Values estimated by a neural network for known or invented materials (not first-principles results).

[ML-r2SCAN meta-GGA] ErThC2 (Amm2) (remark: without LO-TO splitting): highest zone-center phonon = 870 cm⁻¹